Surrogate-model predictions

ML-predicted r2SCAN gives the +3 state of Cl substituting As and migrating via a As vacancy in zinc-blende AlAs a hopping barrier for long-range diffusion of 2.37 eV. estimated HSE06 predicts that Mo atom at an interstitial site in charge state +6 in Al2O3 (R-3c) (corundum) has a hopping barrier for long-range diffusion of 4.78 eV. ML-r2SCAN predicts that diffusing Sb interstitials with charge +3 in MgO (rock-salt) has a long-range migration barrier of 2.2 eV. ML-predicted r2SCAN gives Sb_i in charge state +1 in BeO (P63mc) (wurtzite) a migration barrier of 1.54 eV. ML-predicted r2SCAN predicts that migration of interstitial Ni in GaN (P63mc) (wurtzite, charge +1) has a diffusion barrier of 0.88 eV. surrogate HSE06 predicts that interstitial Br atoms with charge +1 in Cu2O (cuprite) has a diffusion barrier of 0.77 eV. ML-predicted HSE06 gives the +2 state of Re interstitial in SnO (P4/nmm) (tetragonal) an activation energy for migration of 1.26 eV. ML-estimated r2SCAN gives vacancy-mediated Au_Si (V_Si partner) in the -1 charge state in 3C-SiC an activation energy for migration of 4.42 eV. ML-predicted r2SCAN predicts that Pd migration by the interstitial mechanism in HfO2 (P21/c) (monoclinic, charge +2) has a migration energy of 3.66 eV. ML-predicted r2SCAN gives W substituting Zn and migrating via a Zn vacancy in the -3 charge state in zinc-blende ZnSe a migration barrier of 1.66 eV. ML-estimated r2SCAN gives the interstitial Cr atom, q = +1 in BN (hexagonal) an energy barrier for diffusion (excluding formation) of 0.31 eV. ML-estimated HSE06 predicts that Br_int(-1) in rutile SnO2 has a migration energy of 0.39 eV.